Approximate values: calculated results with some random noise added.

For a N dopant on an O site adjacent to a Si dopant on an In site (N_O–Si_In) in cubic indium(III) oxide (remark: N_O–Si_In(+5) has rearranged away from the named sites; N_O–Si_In(+5) may not be converged; the host may rearrange around N_O–Si_In(+5); N_O(+5) may not be converged), approximate HSE gives the association energy for Fermi level at the host's own trapped hole's level (energy cost of separating the pair) as about -0.50 eV.
For the association energy for C_O^0 + V_O^0 ⇌ (C_O–V_O)^0 (energy cost of separating the pair) of a C dopant on an O site adjacent to an O vacancy (C_O–V_O) in α-quartz silica (P3221, trigonal) (remark: C_O–v_O(0) has rearranged away from the named sites), approximate HSE yields about 0.9 eV.
As for an Al dopant on a Zr site adjacent to a W dopant on a Hf site (Al_Zr–W_Hf) in HZO (HfZrO4) (Pc, monoclinic, long-range-ordered alloy), the association energy for Al_Zr^- + W_Hf^2- ⇌ (Al_Zr–W_Hf)^3- (energy cost of separating the pair) with approximate HSE comes out at about 0.2 eV.
The association energy for N_O^- + H_i^+ ⇌ (N_O–H_i)^0 (energy cost of separating the pair) that approximate HSE assigns to N on O's site next to interstitial H in Si2N2O (Cmc21) is 3.0 eV.
Approximate HSE puts the association energy for Be_Si^- + vanadium_Si^0 ⇌ (Be_Si–vanadium_Si)^- (energy cost of separating the pair) for Be on Si's site next to vanadium (V, which isn't a vacancy) on Si's site in 4H-SiC (P63mc) at about 1.10 eV.
The association energy for In_Ga^0 + V_As^+ ⇌ (In_Ga–V_As)^+ (energy cost of separating the pair) obtained with approximate r²SCAN for an In dopant on a Ga site adjacent to an As vacancy (In_Ga–V_As) in zinc-blende gallium arsenide (remark: v_As can rearrange into a lower defect) is 0.06 eV.
Approximate r²SCAN puts the association energy for O_F^+ + F_i^0 ⇌ (O_F–F_i)^+ (energy cost of separating the pair) for an O dopant on a F site adjacent to a F self-interstitial (O_F–F_i) in calcium fluoride (CaF2) (Fm-3m, cubic) (remark: O_F–F_i(+1) has rearranged away from the named sites; the host may rearrange around O_F(+1)) at 1.9 eV.
Property: association energy for Fermi energy at mid-gap (energy cost of separating the pair); system: C on O's site next to Nb on Hf's site in monoclinic HfO2 (P21/c); approximate HSE value: about 1.31 eV.
The approximate HSE functional places the association energy for Fermi energy at the conduction band edge (energy cost of separating the pair) for La on Zr's site next to Mg on Hf's site in HfZrO4 (Pc, an ordered alloy) at about -0.1 eV.
The approximate HSE value of the association energy for Fermi energy at mid-gap (energy cost of separating the pair) for a Ti dopant on a Hf site adjacent to a Zr dopant on a Hf site (Ti_Hf–Zr_Hf) in m-hafnia is 0.01 eV.
Evaluating the association energy for Fermi energy at the conduction band edge (energy cost of separating the pair) for an Al dopant on a Sn site adjacent to a Sb dopant on a Sn site (Al_Sn–Sb_Sn) in rutile tin dioxide with approximate HSE gives 0.3 eV.
Approximate r²SCAN association energy for Cl_S^0 + F_S^- ⇌ (Cl_S–F_S)^- (energy cost of separating the pair) for a Cl dopant on a S site adjacent to a F dopant on a S site (Cl_S–F_S) in 2H-molybdenum disulphide: about 0.35 eV.
Approximate r²SCAN association energy for Ga_Zr^- + La_Zr^- ⇌ (Ga_Zr–La_Zr)^2- (energy cost of separating the pair) for a Ga dopant on a Zr site adjacent to a La dopant on a Zr site (Ga_Zr–La_Zr) in monoclinic zirconium dioxide (P21/c, monoclinic): 0.10 eV.
The association energy for Hf_Al^+ + Ti_Al^0 ⇌ (Hf_Al–Ti_Al)^+ (energy cost of separating the pair) that approximate PBE0 assigns to a Hf dopant on an Al site adjacent to a Ti dopant on an Al site (Hf_Al–Ti_Al) in 2H-aluminum nitride is 0.0 eV.
Using approximate HSE, we find that the association energy for Fermi energy at mid-gap (energy cost of separating the pair) for a Ti dopant on a Hf site adjacent to an O self-interstitial (Ti_Hf–O_i) in hafnia (HfO2) (Pca21, orthorhombic) is about 0.3 eV.
Checked the approximate HSE association energy for Fermi level at the host's own trapped hole's level (energy cost of separating the pair) for an Al dopant on a Hf site adjacent to a Sr dopant on a Hf site (Al_Hf–Sr_Hf) in hafnia (HfO2) (Pca21, orthorhombic) (remark: the host may rearrange around Al_Hf–Sr_Hf(+3); the host may rearrange around Al_Hf(+1); the host may rearrange around Sr_Hf(+2)) and got 0.81 eV.
At the approximate PBE0 level, the association energy for Li_Al^+ + Mg_Al^0 ⇌ (Li_Al–Mg_Al)^+ (energy cost of separating the pair) for Li on Al's site next to Mg on Al's site in wurtzite AlN (P63mc) is 0.20 eV.
